ML-r2SCAN gives an ErSb/AlGaSb2 (110) stack an interface energy per unit area of 0.6 J m⁻².
an ML model of a learned potential predicts that amorphous arsenic-antimony-selenium-sulfur (37 at.% As, 16 at.% Sb, 17 at.% Se and 30 at.% S) has a volumetric mass density of 4.0 g/cm^3.
ML-r2SCAN predicts that Co2SbTe (P-6m2) has an intraband plasma energy at the r2SCAN level of 4.0 eV.
ML-HSE06 predicts that Ba2Zn(LaO3)2 (R-3m) has an ε∞ of 3.9.
ML-r2SCAN with HSE06 band edges predicts that Sb_{Sn} in thoreaulite (SnTa2O6) (remark: further charges may be stable) has a (0/-) thermodynamic transition level above the valence band edge of 2.6 eV.
ML-HSE06 + SOC gives the AlAs0.8125P0.1875/Al0.9375Ga0.0625As0.9375Sb0.0625 heterojunction (substrate: GaAs(001)) (remark: this method failed a lab check) a band offset CBM(second layer) − CBM(first layer) of 0.1 eV.
ML-r2SCAN gives Si2Pt7Rh (Pm-3m) an estimated bandgap energy of 0.0 eV.
ML-r2SCAN+rVV10 gives amorphous Si86Zr14 at 2.656 g/cm³ (remark: a learned potential made the glass) a formation energy per atom of 0.1 eV/atom.